Estimates, from a fitted model

# ML-estimated H_V [GPa]; ML-estimated atomic volume [Å³]; ML-estimated Debye temperature [K]; ML-estimated volume modulus [gigapascals]
MoZrHfC3 = 21 11.83 620 260
Ce0.94La0.06Cu2.2Si2 = 6.9 16.59 370 110
TiB4 = 36 8.19 1200 240
Zr0.7Ta0.3B2 = 22 9.78 810 250
V0.94W0.06C = 29 9.42 870 290
CH2O3 = 1.2 9.91 320 11
Ge2LuPtAs4 = 4.8 20.5 260 100
ScHf2 = 1.9 23.2 240 80